{"compound": "CrK2As2", "space_group": "P6/mmm", "method": "ML-r2SCAN+rVV10", "daylight through a 10 nm film [%]": 70}
{"compound": "Pd3Si2", "space_group": "P4/mbm", "method": "ML-r2SCAN meta-GGA", "daylight through a 10 nm film [%]": 25}
{"compound": "Al6Mg6HfY3", "space_group": "P4/mmm", "method": "ML-r2SCAN meta-GGA", "daylight through a 10 nm film [%]": 21}
{"compound": "Co2MnCr3", "space_group": "P4/mmm", "method": "ML-r2SCAN meta-GGA", "daylight through a 10 nm film [%]": 16}
{"compound": "Mg2NiGe2Pt3", "space_group": "Pm-3m", "method": "ML-r2SCAN meta-GGA", "daylight through a 10 nm film [%]": 30}
{"compound": "CoSc2Te", "space_group": "I4_1/amd", "method": "ML-r2SCAN meta-GGA", "daylight through a 10 nm film [%]": 28}
{"compound": "GaZn2Ca4", "space_group": "R-3m", "method": "ML-r2SCAN meta-GGA", "daylight through a 10 nm film [%]": 45}
{"compound": "Sc2Co2Mn", "space_group": "Immm", "method": "ML-r2SCAN meta-GGA", "daylight through a 10 nm film [%]": 22}
{"compound": "Fe3PtTe6", "space_group": "R-3", "method": "ML-r2SCAN meta-GGA", "daylight through a 10 nm film [%]": 29}
{"compound": "Ti2AuSn", "space_group": "I4/mmm", "method": "ML-r2SCAN meta-GGA", "daylight through a 10 nm film [%]": 24}
{"compound": "Mn2Au5", "space_group": "Cmcm", "method": "ML-r2SCAN meta-GGA", "daylight through a 10 nm film [%]": 29}
{"compound": "ZrTi2Cr3As10Rh7", "space_group": "Pmc2_1", "method": "ML-r2SCAN meta-GGA", "daylight through a 10 nm film [%]": 22}
{"compound": "Al2GaZn9", "space_group": "P4/mmm", "method": "ML-r2SCAN meta-GGA", "daylight through a 10 nm film [%]": 20}
{"compound": "Ga3ZnLa", "space_group": "I4mm", "method": "ML-r2SCAN meta-GGA", "daylight through a 10 nm film [%]": 16}
{"compound": "ordered SrIn3Sn0.5Si0.5", "space_group": "Pmm2", "method": "ML-r2SCAN meta-GGA", "daylight through a 10 nm film [%]": 17}
{"compound": "ScAl3 (scandium trialuminide)", "space_group": "P6_3/mmc", "method": "ML-r2SCAN meta-GGA", "daylight through a 10 nm film [%]": 14}
{"compound": "Sn6AuRh3", "space_group": "R-3m", "method": "ML-r2SCAN meta-GGA", "daylight through a 10 nm film [%]": 28}
{"compound": "PtMo5Ta6", "space_group": "Immm", "method": "ML-r2SCAN meta-GGA", "daylight through a 10 nm film [%]": 16}
{"compound": "Tl3IrLa3Ge2", "space_group": "P-6m2", "method": "ML-r2SCAN meta-GGA", "daylight through a 10 nm film [%]": 20}
{"compound": "IrRhNbTa", "space_group": "I-4m2", "method": "ML-r2SCAN meta-GGA", "daylight through a 10 nm film [%]": 15}
{"compound": "ScNiCuZn", "space_group": "F-43m", "method": "ML-r2SCAN meta-GGA", "daylight through a 10 nm film [%]": 40}
{"compound": "Sn3Ag2La2", "space_group": "Cmcm", "method": "ML-r2SCAN meta-GGA", "daylight through a 10 nm film [%]": 21}
{"compound": "Au6SrGe2", "space_group": "C2/m", "method": "ML-r2SCAN meta-GGA", "daylight through a 10 nm film [%]": 25}
{"compound": "LaPdGe3", "space_group": "P42/mnm", "method": "ML-r2SCAN meta-GGA", "daylight through a 10 nm film [%]": 21}
{"compound": "HgW3TaTi", "space_group": "P4/nmm", "method": "ML-r2SCAN meta-GGA", "daylight through a 10 nm film [%]": 18}
{"compound": "Ho4Mn2Al2CN", "space_group": "P-1", "method": "ML-r2SCAN meta-GGA", "daylight through a 10 nm film [%]": 27}
{"compound": "TaTiP2", "space_group": "Pmmn", "method": "ML-r2SCAN meta-GGA", "daylight through a 10 nm film [%]": 24}
{"compound": "Pd23CrSb12Te12", "space_group": "R3", "method": "ML-r2SCAN meta-GGA", "daylight through a 10 nm film [%]": 27}
{"compound": "YInGePd2", "space_group": "P2_1/m", "method": "ML-r2SCAN meta-GGA", "daylight through a 10 nm film [%]": 35}
{"compound": "IrHf2S6", "space_group": "C2/m", "method": "ML-r2SCAN+rVV10", "daylight through a 10 nm film [%]": 57}
{"compound": "As10Se3", "space_group": "R-3m", "method": "ML-r2SCAN+rVV10", "daylight through a 10 nm film [%]": 12}
{"compound": "Zn2Y4Mg3", "space_group": "C2/m", "method": "ML-r2SCAN meta-GGA", "daylight through a 10 nm film [%]": 26}